Machine-learning estimates, not calculations

wurtzite ZnO, complex of N on the O site and a C interstitial | estimated HSE06 | binding energy (positive if they attract) (N_O(-1) + C_i(+1) → N_O–C_i(0)): 1.49 eV
zinc-blende GaAs, complex of Cl replacing an As atom and substitutional Sn on the Ga sublattice | ML-predicted HSE06 | Fermi-level-dependent binding energy at mid-gap: -0.06 eV
TiO2 (space group P42/mnm), Re migration by the vacancy mechanism, rutile, on Ti's site, paired with a vacancy of Ti, charge -1 | ML-predicted r2SCAN | migration barrier: 2.69 eV
InGaAs2, +3 state of F_As + V_As complex, ordered zinc-blende | surrogate r2SCAN | long-range migration barrier: 2.13 eV
alpha-quartz SiO2 (space group P3221), nearest-neighbour pair of a single Na atom replacing Si and C substituting for O | ML-HSE06 (remark: shallow levels aren't counted) | transition level above valence band (-2/-3): 6.13 eV
In2O3, Ta atom at an interstitial site in the +3 charge state, bixbyite | surrogate r2SCAN | migration energy: 1.89 eV
cubic Y2O3, vacancy of Y next to interstitial K | surrogate HSE06 (remark: shallow levels aren't counted) | location of ε(+1/-2) above the valence band edge: 1.5 eV
wurtzite BeO, substitutional Ga on the Be site directly beside an interstitial F atom | estimated HSE06 (remark: shallow levels aren't counted) | +1/0 thermodynamic level below the CBM: 8.29 eV
wurtzite GaN, V_N-V_N complex | surrogate HSE06 (remark: shallow levels aren't counted) | +4/+2 ionization level above the VBM: 0.1 eV
β-Si3N4, substitutional I on the N site paired with Ti at a site normally held by Si at nearest-neighbour distance | estimated HSE06 | fixed-charge binding energy for I_N(+2) + Ti_Si(-1) → I_N–Ti_Si(+1): 2.16 eV
zinc-blende GaP, complex of Be replacing a Ga atom and a W_Ga substitution | ML-HSE06 | equilibrium binding energy at the valence band's top: 0.64 eV
Y3Al5O12, C_O-V_O pair carrying total charge +2, garnet | ML-predicted r2SCAN | migration barrier: 1.7 eV
2H-WS2, substitutional magnesium on the tungsten sublattice next to scandium at a tungsten site | ML-predicted HSE06 (remark: shallow levels aren't counted) | transition level above valence band (-1/-2): 0.71 eV
monoclinic ZrO2, N atom at an interstitial site carrying total charge +1 | surrogate HSE06 | diffusion barrier: 2.47 eV
wurtzite AlN (space group P63mc), Mg-on-Al substitution next to the Fe-on-Al substitution | ML-estimated HSE06 (remark: shallow levels aren't counted) | E(0/-1) − E_VBM: 1.09 eV
monoclinic HfO2, interstitial Cu next to interstitial N | surrogate HSE06 (remark: shallow levels aren't counted) | energy of the +4/+3 transition above the valence band top: 1.49 eV
crystalline InGaZnO4, with Ga and Zn ordered in rows, Sb_In substitutional defect next to Nb substituting for Zn | estimated HSE06 | defect-pair binding energy for Nb_Zn(+3) + Sb_In(+2) → Nb_Zn–Sb_In(+5): -1.52 eV
Ge, P on interstitial sites in charge state -1, diamond-cubic | ML-predicted HSE06 | hopping barrier for long-range diffusion: 0.69 eV
zinc-blende ZnSe, P-on-Zn substitution adjacent to Ga occupying one Se site | estimated HSE06 (remark: shallow levels aren't counted) | transition level above valence band (+2/+1): 0.25 eV
HfZrO4 (space group Pc), Al substituting for Hf immediately neighbouring Sr on the Hf sublattice, an ordered alloy | ML-HSE06 | energy released by the reaction Al_Hf(-1) + Sr_Hf(-2) → Al_Hf–Sr_Hf(-3): 0.09 eV
bulk hexagonal BN, antimony in place of one boron atom next to yttrium substituting for boron | surrogate HSE06 (remark: shallow levels aren't counted) | transition level above valence band (+1/0): 2.59 eV
2H-WSe2, nearest-neighbor pair of Nb replacing a W atom and Hf in place of one W atom | ML-HSE06 | binding energy for E_F pinned at mid-gap: -0.67 eV
zinc-blende ZnS, Ti_Zn-V_Zn pair with charge -2 | ML-predicted r2SCAN | long-range migration barrier: 1.6 eV
zinc-blende InP, nearest-neighbor pair of a phosphorus atom at an interstitial site and lanthanum substituting for indium | surrogate HSE06 | association energy for La_In(0) + P_i(0) → La_In–P_i(0): 0.27 eV
SiGe, ordered as zinc blende (the real alloy is random), one Si atom in an interstitial position paired with the As-on-Si substitution at nearest-neighbour distance | ML-HSE06 | binding energy, neutral complex from neutral partners: 0.38 eV
zinc-blende GaSb, carbon atom occupying a gallium site paired with hafnium substituting for gallium | ML-estimated HSE06 (remark: shallow levels aren't counted) | +2/0 transition level relative to the CBM (downward): 0.41 eV
3C-SiC, Be substituting for Si next to Zn at a C site | surrogate HSE06 (remark: shallow levels aren't counted) | +1/0 level relative to the VBM: 0.49 eV
cubic Sc2O3 (space group Ia-3), Ni_i defect and the Cu_i defect side by side | surrogate HSE06 | binding energy in the neutral charge state: 0.57 eV
cuprite Cu2O, Ni on Cu's site next to interstitial N | estimated HSE06 (remark: shallow levels aren't counted) | 0/-1 transition level relative to the CBM (downward): 0.69 eV
sinoite (Si2N2O), Mg on the Si site paired with a vacancy on the Si site | ML-predicted HSE06 (remark: shallow levels aren't counted) | transition level for -2/-4 relative to the VBM: 3.75 eV
diamond cubic Si (space group Fd-3m), first-neighbour pair formed by an extra Cr atom between lattice sites and an interstitial Ni atom | ML-HSE06 (remark: shallow levels aren't counted) | ε(+1/0) above the valence band maximum: 1.06 eV
MgO (space group Fm-3m, #225), substitutional gallium impurity at the magnesium site neighboring interstitial vanadium | ML-predicted HSE | binding energy (Ga_Mg′ + vanadium_i^× → (Ga_Mg-vanadium_i)′, energy released on pairing): 1.18 eV